# Properties predicted by machine learning

At the ML-r²SCAN+rVV10 level, amorphous Cu67Si28Y5 oxide (remark: a learned potential made the glass) shows a ΔE$_{f}$ of -1.99 eV atom⁻¹.